Task: estimate the ML-r2SCAN+rVV10 result for a PtTe(0001)/TiC(100) junction.
Answer: contact potential difference (CPD) 0.1 eV

Q: What does ML-r2SCAN+rVV10 give for a Nb3Al2C(100)/Nb4N5(001) junction?
A: The contact potential difference (CPD) is 0.9 eV.

Task: estimate the ML-r2SCAN+rVV10 result for a RhSi(110)/Ti5Si3(10-10) junction.
Answer: contact potential difference (CPD) 1.4 eV

Task: estimate the ML-r2SCAN+rVV10 result for a SrRuO3(010)/VIr3(110) junction.
Answer: contact potential difference (CPD) 0.2 eV

Q: What does ML-r2SCAN+rVV10 give for Pm-3m RuAl(111) on Fm-3m Cu(100), fit 4?
A: The contact potential difference (CPD) is -0.1 eV.

Task: estimate the ML-r2SCAN+rVV10 result for a Sb(0001)/Au(111) junction.
Answer: contact potential difference (CPD) -1.0 eV

Task: estimate the ML-r2SCAN+rVV10 result for a CuAl2(110)/VH2(111) junction, coincidence cell 2.
Answer: contact potential difference (CPD) -0.1 eV

Task: estimate the ML-r2SCAN+rVV10 result for a LaRu2(100)/Co2AlSi2(11-20) junction.
Answer: contact potential difference (CPD) -1.3 eV